Within ML-r2SCAN+rVV10, glassy La2O3-HfO2-Y2O3-SiO2 (23.9 mol% La2O3, 22.5 mol% SiO2 and 16.9 mol% Y2O3, balance HfO2) (remark: a learned potential made the glass) is found to have a mass density of 6.30 g/cc.
the CrSBr(001)/ZnSnAs2(110) interface was studied in ML-r2SCAN+rVV10 with HSE06 band edges, where its valence band discontinuity ΔE_v (positive if higher in CrSBr) equals -1.49 eV.
LuS(100) covered by HgIn(11-20) was studied in ML-r2SCAN+rVV10 (remark: this method failed a lab check), where its work of separation equals 1.28 J/m².
Ge(100) covered by ZnSiN2(010), fit 4 was studied in ML-r2SCAN+rVV10 (remark: this method failed a lab check), where its work of separation equals 1.63 J/m².
glassy Zr0.79Al0.21O1.2N0.47 was studied in ML-r2SCAN (remark: a learned potential made the glass), where its static relative permittivity ε_r equals 23.9.
Within ML-r2SCAN, LaHfPd2Cu [I-4m2] is found to have a formation energy per atom of -0.56 eV per atom.
a Si1−xGex (x = 0.0625)/Si1−xGex (x = 0.96875) heterostructure grown on Si0.75Ge0.25(001) was studied in ML-HSE06+SOC (remark: this method failed a lab check), where its valence band discontinuity ΔE_v (positive if higher in Si0.9375Ge0.0625) equals -0.86 eV.
Ca3VN3(100) covered by Ir3Si(101) was studied in ML-r2SCAN+rVV10 (remark: this method failed a lab check), where its work of separation equals 1.96 J/m².
Ir4Pd5 [I4/mmm] was studied in ML-r2SCAN, where its bulk modulus K equals 259 GPa.
Within ML-r2SCAN with hybrid band edges, the 4H-SiC/a-Zr0.9Sr0.1O1.9 interface (remark: a learned potential made the glass; this method failed a lab check) is found to have an electron barrier height of 0.33 eV.
The (100) surface of Pt12Au2CuSn5 [Fmm2] was studied in ML-r2SCAN, where its E_ads(O) from r2SCAN equals 1.77 eV.
Within ML-r2SCAN, glassy Si0.64Al0.3Y0.06O1.39N0.29 (remark: a learned potential made the glass) is found to have an estimated electronic band gap taking tail states into account of 3.83 eV.
Within ML-r2SCAN+rVV10, Tl3Sr2NpS6 [C2/m] is found to have a conduction-band effective mass of 6.4 m_e.
Li on Sr's site in SrSeO3 [P21/m] was studied in ML-DD-RSH-CAM (remark: further charges may be stable), where its (0/-1) thermodynamic transition level above the valence band edge equals 1.62 eV.
In0.125Al0.5625Ga0.3125N/In0.0625Ga0.9375N on GaN(0001) was studied in ML-HSE06+SOC (remark: this method failed a lab check), where its valence band discontinuity ΔE_v (positive if higher in In0.125Al0.5625Ga0.3125N) equals -0.30 eV.
Within ML-r2SCAN+rVV10, glassy Si0.86Sr0.14O1.38N0.32 (remark: a learned potential made the glass) is found to have a mass density of 2.78 g/cc.
A hydrogen interstitial defect (H_i) in hafnium(IV) selenide [P6_3/mmc] (defect formation energy minimized over growth conditions) was studied in ML-r2SCAN+rVV10 with HSE06 band edges (remark: further charges may be stable), where its energy of defect formation with the Fermi level at the gap centre equals 1.23 eV.
PbSeS [R3] was studied in ML-r2SCAN+rVV10, where its estimated electronic band gap equals 0.63 eV.
Within ML-r2SCAN+rVV10 with HSE06 band edges, the Sr2ZnN2(001)/ZnSe(100) interface is found to have a valence band discontinuity ΔE_v (positive if higher in Sr2ZnN2) of 0.94 eV.
glassy SrO-Al2O3-Sc2O3 (20.1 mol% Al2O3 and 5.7 mol% Sc2O3, balance SrO) was studied in an ML model of a learned potential, where its mass density equals 3.94 g/cc.
MoOsB2 [Pmc2_1] was studied in ML-revTPSS, where its estimated electronic band gap equals 0.00 eV.
the Pt4AsSe4 (001) surface [I4/m] was studied in ML-r2SCAN, where its E_surf equals 0.45 J/m².
Ca3VN3(100) covered by AlP(100) was studied in ML-r2SCAN+rVV10 (remark: this method failed a lab check), where its work of separation equals 1.86 J/m².
Nb3Ga on Cd2SeTe(001) was studied in ML-r2SCAN with HSE06 band edges (remark: this method failed a lab check), where its Φ_Bn equals 0.09 eV.
Within ML-r2SCAN+rVV10 with HSE06 band edges, the Ag(110)–ML SnSe2 interface (remark: this method failed a lab check) is found to have a Φ_Bn of 0.02 eV.
Within ML-HSE06, W2Re3O2F8H5 [Cm] is found to have an estimated electronic band gap of 2.33 eV.
Sulfur incorporated on the phosphorus sublattice (S_P) in calcium triphosphide [C2/m] (defect formation energy minimized over growth conditions) was studied in ML-r2SCAN+rVV10 with HSE06 band edges (remark: further charges may be stable), where its energy of defect formation with the Fermi level at the gap centre equals 1.89 eV.
glassy Ta2O5-TiO2-GeO2 (42.9 mol% TiO2 and 14.3 mol% GeO2, balance Ta2O5) was studied in ML-r2SCAN+rVV10 (remark: a learned potential made the glass), where its mass density equals 6.33 g/cc.
K2Cu2SeS [P1] was studied in ML-r2SCAN+rVV10, where its conduction-band effective mass equals 0.48 m_e.
Within ML-r2SCAN, the (0001) surface of TiPt3 [P63/mmc] is found to have a ΔE_ads(H2O) at the r²SCAN level of -0.92 eV.
InGa3N4(010) [wurtzite (11-20)] covered by K2PtCl4(100) was studied in ML-r2SCAN+rVV10 (remark: this method failed a lab check), where its work of separation equals 0.35 J/m².
Interstitial C in Si [Fd-3m] was studied in ML-HSE06 (remark: further charges may be stable), where its (+1/0) thermodynamic transition level above the valence band edge equals 0.35 eV.